# Estimates from a network trained on simulations

Formula & Theory & Remark & Ideal work of separation with unrelaxed surfaces [J/m^2] \\
\hline
a-SiO$_{2}$ covered by BaSr & ML-r2SCAN & a learned potential made the glass & 3.10 \\
a-SiO$_{2}$ covered by Ir$_{3}$Cd & ML-r2SCAN & a learned potential made the glass & 0.43 \\